{"compound": "hexagonal Y3Mg3AuZn2", "space_group": "P-62m", "method": "ML-r2SCAN meta-GGA", "elastic shear modulus [GPa]": 29.9}
{"compound": "orthorhombic CuNi2TeO6", "space_group": "Pnnm", "method": "ML-r²SCAN+U", "elastic shear modulus [GPa]": 70}
{"compound": "Ba2CaAl2P4", "space_group": "C2/m", "method": "ML-r2SCAN meta-GGA", "elastic shear modulus [GPa]": 31.1}
{"compound": "monoclinic Na4SrGe2Se6", "space_group": "C2", "method": "ML-r²SCAN+rVV10", "elastic shear modulus [GPa]": 17.5}
{"compound": "orthorhombic HfZrVO4", "space_group": "Immm", "method": "ML-r²SCAN+U", "elastic shear modulus [GPa]": 79}
{"compound": "monoclinic Zr2Cr4Ga3C3", "space_group": "C2/c", "method": "ML-r2SCAN meta-GGA", "elastic shear modulus [GPa]": 111}
{"compound": "triclinic AuSn8Mo7O32", "space_group": "P1", "method": "ML-r2SCAN meta-GGA", "elastic shear modulus [GPa]": 48.7}
{"compound": "Mg2ZnIn2Se4S2", "space_group": "P63/mmc", "method": "ML-r2SCAN meta-GGA", "elastic shear modulus [GPa]": 18.7}
{"compound": "tetragonal AgCdPO4", "space_group": "I-4", "method": "ML-r2SCAN meta-GGA", "elastic shear modulus [GPa]": 14.2}
{"compound": "tetragonal SmOs4P4", "space_group": "P4_2/n", "method": "ML-r2SCAN meta-GGA", "elastic shear modulus [GPa]": 82}
{"compound": "monoclinic K2InGaTe4", "space_group": "C2/c", "method": "ML-r²SCAN+rVV10", "elastic shear modulus [GPa]": 8.9}
{"compound": "Co2GaB", "space_group": "Cmmm", "method": "ML-r2SCAN meta-GGA", "elastic shear modulus [GPa]": 94}